Estimated by a model fitted to DFT

Co2Al9(001) covered by SrSn(001) by estimated r2SCAN+rVV10 → ideal work of separation (W_sep) 1.6 J/m^2
P-3m1 SrMg2Bi2(0001) on P42/mnm SnO2(101) by estimated r2SCAN+rVV10 → ideal work of separation (W_sep) 1.6 J/m^2
Ga2Te5(101) covered by PmPo(100) by estimated r2SCAN+rVV10 (remark: this method failed a lab check: work of separation) → ideal work of separation (W_sep) 1 J/m^2
P42/nmc HfO2(001) on Pm-3m ScF3(100) by estimated r2SCAN+rVV10 → ideal work of separation (W_sep) 1.4 J/m^2
P63mc BeO(11-20) on F-43m GaN(100) by estimated r2SCAN+rVV10 → ideal work of separation (W_sep) 2.9 J/m^2
TiSe(10-10) covered by NiGe(001) by estimated r2SCAN+rVV10 → ideal work of separation (W_sep) 1.1 J/m^2
Mo2N(001) covered by SrPd5(10-10) by estimated r2SCAN+rVV10 → ideal work of separation (W_sep) 3.3 J/m^2
NiPS3(001) covered by MoSe2(0001) by estimated r2SCAN+rVV10 → ideal work of separation (W_sep) 0.3 J/m^2
GeSe(100) covered by MgB2(10-11) by estimated r2SCAN+rVV10 (remark: this method failed a lab check: work of separation) → ideal work of separation (W_sep) 1 J/m^2
ZnRh2O4(100) covered by cubic TaN(100) by estimated r2SCAN+rVV10 (remark: this method failed a lab check: work of separation) → ideal work of separation (W_sep) 3.2 J/m^2
GdVO4(110) covered by Ag(110) by estimated r2SCAN+rVV10 (remark: this method failed a lab check: work of separation) → ideal work of separation (W_sep) 0.7 J/m^2
Nb(100) covered by MnIr(110) by estimated r2SCAN+rVV10 → ideal work of separation (W_sep) 4.4 J/m^2